Estimated by a model fitted to DFT

Crystal, Symmetry, Case, Functional, Binding energy (positive if they attract) (between neutral defects) [eV]
HfO2, Pca21, Al on Hf's site next to B on Hf's site, surrogate HSE06, 1.25
4H-CSi, -, pair made of Be at an interstitial site and a B-on-C substitution, estimated HSE06, 2.33